Surrogate-model predictions

## Ti₃InN(111) on top of Mo₃Te₄(101̄1)
ML-estimated r2SCAN+rVV10 results
work of separation: 1.92 J/m²

## β-Co(111) on top of CoAsS(100)
ML-estimated r2SCAN+rVV10 results
remark: this method failed a lab check: work of separation
work of separation: 2.3 J/m²

## Pnma Pt3Ge2(100) on Fm-3m Co(110)
ML-estimated r2SCAN+rVV10 results
work of separation: 4.04 J/m²

## BaNbO₃(100) on top of NbFeSb(110)
ML-estimated r2SCAN+rVV10 results
remark: this method failed a lab check: work of separation
work of separation: 2.03 J/m²

## PaAs(100) on top of Sn(110)
ML-estimated r2SCAN+rVV10 results
work of separation: 1.34 J/m²

## La₂O₂S(0001) on top of t-HfO₂(101)
ML-estimated r2SCAN+rVV10 results
work of separation: 1.66 J/m²

## Zr₂Se(010) on top of GeS(100)
ML-estimated r2SCAN+rVV10 results
remark: this method failed a lab check: work of separation
work of separation: 2.09 J/m²

## R-3m Sr3V2O8(0001) on P42/mnm ZnF2(101)
ML-estimated r2SCAN+rVV10 results
work of separation: 0.71 J/m²